Machine-learning estimates for real and hypothetical materials (not first-principles results).

crystal & symmetry & case & functional & result \\
\hline
Ir7Pt6 & R-3m & (11-20) surface & ML-r²SCAN & γ$_{surf}$ 2.24 J/m2 \\
Ba2Pt4InSn & P-3m1 & - & ML-r²SCAN & unscreened plasma frequency 4.81 eV \\